# Output of a DFT surrogate for materials that may not exist (not calculations)

Zr3Nb on amorphous Al2O3 was studied in ML-r2SCAN meta-GGA (remark: a learned potential made the glass; this method failed a lab check), where its WF_eff equals 3.70 eV.

K2Mo3S4 in R-3 was studied in ML-r2SCAN and r2SCAN+rVV10, where its static k value equals 11.5.

Within ML-r2SCAN+rVV10, a-SiAlON (29.3 at.% Si, 10.8 at.% Al, 29.9 at.% O and 29.9 at.% N) (remark: a learned potential made the glass) is found to have a formation energy E_f of -1.99 eV atom⁻¹.

BaIn5Pt9Se24 in Pmmm was studied in ML-r2SCAN+rVV10, where its rigidity modulus equals 25.4 GPa.

Al(001) on YF3(111) (β-YF3 structure) was studied in ML-r2SCAN+rVV10 with HSE06 band edges, where its n-type barrier height equals 3.42 eV.

SrPt2Al9 in I41/amd was studied in ML-r2SCAN meta-GGA, where its rigidity modulus equals 43.5 GPa.

Ag₂CdSnSe₂Te₂ in Pc (temperature: 300) was studied in ML-r2SCAN meta-GGA, where its isotopically pure average lattice thermal conductivity at room temperature (r2SCAN, BTE) equals 0.62 W/(m K).

BaHf(PO4)2 in P-3m1 was studied in ML-r2SCAN meta-GGA (remark: without LO-TO splitting), where its highest optical phonon frequency at Γ equals 1210 cm⁻¹.

Within ML-PBEsol+U, Cu₂Si₂O₇ in R3 is found to have a static k value of 10.1.

A neutral Sc vacancy defect (Vac_Sc) in Sr₂Sc₄Al₂Te₂O₁₇ in P-1 (at the Sc-rich extreme) was studied in ML-r2SCAN+U, where its ΔE_f equals 14.08 eV.

Within ML-r2SCAN meta-GGA, amorphous In18S82 (remark: a learned potential made the glass) is found to have a static dielectric constant of 10.0.

Within ML-r2SCAN meta-GGA, TiTa₃C in P4/nmm is found to have a rigidity modulus of 82 GPa.